Properties predicted by machine learning for possibly hypothetical materials (not calculations):

| compound | symmetry | theory | maximum plasma frequency [eV] |
|---|---|---|---|
| RaCuS3 | P21 | ML-r2SCAN+rVV10 | 1.76 |
| tetragonal Pr₂Pd₂Ag intermetallic | P4/mbm, No. 127 | ML-r2SCAN meta-GGA | 3.80 |
| rhombohedral CuAu₆In₃ intermetallic | R-3, No. 148 | ML-r2SCAN meta-GGA | 6.57 |
| orthorhombic LaZr₄Cr intermetallic | Pmma, No. 51 | ML-r2SCAN meta-GGA | 2.79 |
| W6Mg5Zn | C2/m | ML-r2SCAN meta-GGA | 3.90 |
| orthorhombic scandium yttrium antimonide ScY₂Sb₃ | Immm, No. 71 | ML-r2SCAN+rVV10 | 2.46 |
| tetragonal Sr₄Mg intermetallic | I4/m, No. 87 | ML-r2SCAN meta-GGA | 3.13 |
| orthorhombic PtTiZr₄ intermetallic | Immm, No. 71 | ML-r2SCAN meta-GGA | 2.96 |
| SrPt3Al5 | Cmcm | ML-r2SCAN meta-GGA | 5.70 |
| trigonal Ti₃Au₄Al₂ intermetallic | P-3m1, No. 164 | ML-r2SCAN meta-GGA | 3.22 |
| orthorhombic Ta₆PdPo | Cmcm, No. 63 | ML-r2SCAN meta-GGA | 3.50 |
| orthorhombic titanium scandium boride TiSc₂B₄ | Immm, No. 71 | ML-r2SCAN meta-GGA | 4.77 |
| rhombohedral strontium magnesium gallium silicide SrMg₂Ga₄Si | R-3m, No. 166 | ML-r2SCAN meta-GGA | 6.32 |
| BiPdIrO6 | P42nm | ML-r2SCAN meta-GGA | 1.75 |
| monoclinic lanthanum platinum silicide La₂PtSi₂ | C2/m, No. 12 | ML-r2SCAN meta-GGA | 2.26 |
| tetragonal TiNb₅Pt₂ intermetallic | P-4m2, No. 115 | ML-r2SCAN meta-GGA | 2.91 |